{"compound": "P3SbSn2Zn2", "space_group": "P2221, #17", "system": "Sb antisite on the Zn site (Sb_Zn), in the growth that favours it most", "method": "ML-r2SCAN with HSE06 band edges", "remark": "further charges may be stable", "formation energy with the Fermi level at midgap [eV]": 1.88}
{"compound": "CdAs2 (cadmium diarsenide)", "space_group": "I4122, #98", "system": "substitutional O impurity at the As site (O_As), in the growth that favours it most", "method": "ML-r2SCAN+rVV10 with HSE06 band edges", "remark": "further charges may be stable", "formation energy with the Fermi level at midgap [eV]": 1.63}
{"compound": "SbSe2", "space_group": "C2/m, #12", "system": "substitutional O impurity at the Se site (O_Se), in the growth that favours it most", "method": "ML-r2SCAN+rVV10 with HSE06 band edges", "remark": "further charges may be stable", "formation energy with the Fermi level at midgap [eV]": 0.73}
{"compound": "BeCu2Se4Si", "space_group": "I-42m, #121", "system": "substitutional Mg impurity at the Cu site (Mg_Cu), in the growth that favours it most", "method": "ML-r2SCAN with HSE06 band edges", "remark": "further charges may be stable", "formation energy with the Fermi level at midgap [eV]": 1.19}
{"compound": "AsHgMg2O3S", "space_group": "R3m, #160", "system": "O antisite on the S site (O_S), in the growth that favours it most", "method": "ML-r2SCAN with HSE06 band edges", "remark": "further charges may be stable", "formation energy with the Fermi level at midgap [eV]": 0.99}
{"compound": "As10LiP5", "space_group": "C2/m, #12", "system": "missing P atom (v_P), in the growth that favours it most", "method": "ML-r2SCAN+rVV10 with HSE06 band edges", "remark": "further charges may be stable", "formation energy with the Fermi level at midgap [eV]": 1.56}
{"compound": "Ag2BaF2SrTe2", "space_group": "P4mm, #99", "system": "substitutional O impurity at the F site (O_F), in the growth that favours it most", "method": "ML-r2SCAN with HSE06 band edges", "remark": "further charges may be stable", "formation energy with the Fermi level at midgap [eV]": -0.22}
{"compound": "ordered ZnTe0.5Se0.5", "space_group": "I-42d, #122", "system": "interstitial H atom (H_i)", "method": "an ML model of the study of a defect (r2SCAN, against HSE06's band edges)", "remark": "further charges may be stable", "E_form (mid-gap Fermi level, growth conditions favoring the defect) [eV]": 2.17}
{"compound": "BaCu2GeSe4", "space_group": "P3121", "system": "interstitial Pt", "method": "an ML model of the study of a defect (r2SCAN+rVV10, against HSE06's band edges)", "remark": "further charges may be stable", "E_form (mid-gap Fermi level, growth conditions favoring the defect) [eV]": 1.97}
{"compound": "KCu3P3O8F6", "space_group": "R-3m", "system": "K vacancy, in the growth that favours it most", "method": "ML-r2SCAN with HSE06 band edges", "remark": "further charges may be stable", "formation energy with the Fermi level at midgap [eV]": 0.64}
{"compound": "SnSiO4", "space_group": "Cmmm", "system": "interstitial Sn, in the growth that favours it most", "method": "ML-r2SCAN with HSE06 band edges", "remark": "further charges may be stable", "formation energy with the Fermi level at midgap [eV]": 3.96}
{"compound": "AlN (aluminium nitride)", "space_group": "P63mc, #186", "system": "missing Al atom (v_Al), in the growth that favours it most", "method": "ML-r2SCAN with HSE06 band edges", "remark": "further charges may be stable", "formation energy with the Fermi level at midgap [eV]": 6.57}
{"compound": "As2BaO6", "space_group": "C2/c, #15", "system": "substitutional Si impurity at the As site (Si_As), in the growth that favours it most", "method": "ML-r2SCAN with HSE06 band edges", "remark": "further charges may be stable", "formation energy with the Fermi level at midgap [eV]": 1.03}
{"compound": "ordered In0.5Al0.5Sb", "space_group": "I-42d, #122", "system": "interstitial Li atom (Li_i)", "method": "an ML model of the study of a defect (r2SCAN, against HSE06's band edges)", "remark": "further charges may be stable", "E_form (mid-gap Fermi level, growth conditions favoring the defect) [eV]": 0.50}
{"compound": "CaS (calcium monosulfide)", "space_group": "Fm-3m, #225", "system": "substitutional Zr impurity at the Ca site (Zr_Ca), in the growth that favours it most", "method": "ML-r2SCAN with HSE06 band edges", "remark": "further charges may be stable", "formation energy with the Fermi level at midgap [eV]": -0.75}
{"compound": "Sc2Se3 (scandium sesquiselenide)", "space_group": "Fddd, #70", "system": "interstitial Br atom (Br_i)", "method": "an ML model of the study of a defect (r2SCAN, against HSE06's band edges)", "remark": "further charges may be stable", "E_form (mid-gap Fermi level, growth conditions favoring the defect) [eV]": 2.59}
{"compound": "ZnBa4O5", "space_group": "I-4", "system": "interstitial H", "method": "an ML model of the study of a defect (r2SCAN, against HSE06's band edges)", "remark": "further charges may be stable", "E_form (mid-gap Fermi level, growth conditions favoring the defect) [eV]": 0.40}
{"compound": "LaO10Sc3Te2", "space_group": "R-3, #148", "system": "interstitial Te (Te_i), in the growth that favours it most", "method": "ML-r2SCAN+rVV10 with HSE06 band edges", "remark": "further charges may be stable", "formation energy with the Fermi level at midgap [eV]": 4.28}
{"compound": "TiO2 (titanium(IV) oxide)", "space_group": "I41/amd, #141", "system": "substitutional F impurity at the O site (F_O), in the growth that favours it most", "method": "ML-r2SCAN with HSE06 band edges", "remark": "further charges may be stable", "formation energy with the Fermi level at midgap [eV]": -1.78}
{"compound": "ordered Mg0.75Hg0.25Te", "space_group": "P-43m, #215", "system": "substitutional H impurity at the Te site (H_Te)", "method": "an ML model of the study of a defect (r2SCAN+rVV10, against HSE06's band edges, with one trapped carrier's self-interaction removed)", "remark": "further charges may be stable", "E_form (mid-gap Fermi level, growth conditions favoring the defect) [eV]": 2.05}
{"compound": "Ba2InO6Sb", "space_group": "Fm-3m, #225", "system": "substitutional Ca impurity at the In site (Ca_In), in the growth that favours it most", "method": "ML-r2SCAN with HSE06 band edges", "remark": "further charges may be stable", "formation energy with the Fermi level at midgap [eV]": 0.82}
{"compound": "Sr3GaN3", "space_group": "P63/m", "system": "O on N's site, in the growth that favours it most", "method": "ML-r2SCAN with HSE06 band edges", "remark": "further charges may be stable", "formation energy with the Fermi level at midgap [eV]": -0.10}
{"compound": "GeO4Po", "space_group": "I41/a, #88", "system": "missing Ge atom (v_Ge), in the growth that favours it most", "method": "ML-r2SCAN with HSE06 band edges", "remark": "further charges may be stable", "formation energy with the Fermi level at midgap [eV]": 2.80}
{"compound": "Cl5RhSn", "space_group": "P21/c, #14", "system": "substitutional Al impurity at the Sn site (Al_Sn)", "method": "an ML model of the study of a defect (r2SCAN+rVV10, against HSE06's band edges)", "remark": "further charges may be stable", "E_form (mid-gap Fermi level, growth conditions favoring the defect) [eV]": 1.97}